Estimated by a model fitted to DFT

| Formula | System | Theory | Remark | Result |
|---|---|---|---|---|
| sinoite (Si2N2O) | single Mn atom replacing Si and a single S atom replacing O side by side | surrogate HSE06 | shallow levels aren't counted | thermodynamic charge transition level (+3/+2) from the valence band 0.12 eV |
| Hf0.5Zr0.5O2 in hafnia's polar orthorhombic form, with Hf and Zr in alternate (001) planes | first-neighbour pair formed by a single P atom replacing Zr and an empty Hf lattice site | surrogate HSE06 | shallow levels aren't counted | transition level above valence band (-5/-7) 5.54 eV |